Approximate values from a learned model for real and hypothetical materials (not simulated directly):

Calculations on a nickel substitutional on gallium in RbGaCr₂O₈ (rubidium gallium chromium oxide) (C2/m, no. 12) with ML-r²SCAN with HSE06 band edges (remark: further charges may be stable) yield a charge-state transition level (0/+) referenced to the VBM of 1.15 eV.